# Neural-network predictions for known or invented materials

Calculations on FeVW6Se16 in Pmm2, orthorhombic with ML-r2SCAN+rVV10 yield an energy of formation of -0.57 eV per atom. Calculations on BaRuF6 in Ima2 with ML-r2SCAN+rVV10 yield an energy of formation of -2.90 eV per atom.